Estimated by a model fitted to DFT

Calculations on a P63/mmc SrAgP(0001)/R-3m Bi2Te3(0001) junction with estimated r²SCAN+rVV10 yield a work of separation per unit area of 0.83 J/m^2.
With estimated r²SCAN+rVV10, we obtain for K(110)/VSi2(0001) (remark: this method has passed no lab check, and failed one on pairs that react) an interface separation energy of 0.81 J/m^2.
With estimated r²SCAN+rVV10, we obtain for Pnma SrCaSn(100) on Fm-3m BaTe(100) a work of separation per unit area of 0.76 J/m^2.
Calculations on Rh(001) on YTaO4(010) (M′-fergusonite structure) with estimated r²SCAN+rVV10 (remark: this method failed a lab check: a work of adhesion's change between two substrates) yield an interface separation energy of 1.15 J/m^2.
With estimated r²SCAN+rVV10, we obtain for a Pnma TlAgTe(101)/Cmcm KCuO2(010) junction a work of separation per unit area of 0.34 J/m^2.
Calculations on La(001)/MgGa2O4(001) with estimated r²SCAN+rVV10 (remark: this method failed a lab check: a work of adhesion's change between two substrates) yield an interface separation energy of 1.53 J/m^2.
Calculations on a Fm-3m Ac(111)/R-3 Mo3Te4(01-12) junction with estimated r²SCAN+rVV10 yield a work of separation per unit area of 1.7 J/m^2.
With estimated r²SCAN+rVV10, we obtain for a P-3m1 Ag2F(10-10)/P-421c Pd4Se(100) junction a work of separation per unit area of 2.01 J/m^2.
With estimated r²SCAN+rVV10, we obtain for a Fd-3m TiW(100) [bcc (100)]/R-3m Ti8C5(01-12) junction a work of separation per unit area of 4.68 J/m^2.
Calculations on a P-3m1 Sb2Te(0001)/Pbcm TlF(100) junction with estimated r²SCAN+rVV10 (remark: this method failed a lab check: work of separation) yield a work of separation per unit area of 0.27 J/m^2.
Calculations on Cd(0001)/MgGa2O4(001) with estimated r²SCAN+rVV10 (remark: this method failed a lab check: a work of adhesion's change between two substrates) yield an interface separation energy of 0.47 J/m^2.
Calculations on Fm-3m Pt(111) on R-3m RbYS2(10-14) with estimated r²SCAN+rVV10 (remark: this method failed a lab check: work of separation) yield a work of separation per unit area of 1.32 J/m^2.
Calculations on a P63/mmc GaSe(0001)/Cmc21 Ag2GeS3(010) junction with estimated r²SCAN+rVV10 yield a work of separation per unit area of 0.29 J/m^2.
With estimated r²SCAN+rVV10, we obtain for Fm-3m SrCl2(111) on R-3m RbLaSe2(0001) a work of separation per unit area of 0.12 J/m^2.
With estimated r²SCAN+rVV10, we obtain for CoAl(110)/Ta-terminated ε-TaN-type TaN(0001) (remark: this method has passed no lab check, and failed one on pairs that react) an interface separation energy of 5.27 J/m^2.
Calculations on a Pm-3m LaPb3(100)/Fm-3m Na2O(111) junction with estimated r²SCAN+rVV10 (remark: this method failed a lab check: work of separation) yield a work of separation per unit area of 0.72 J/m^2.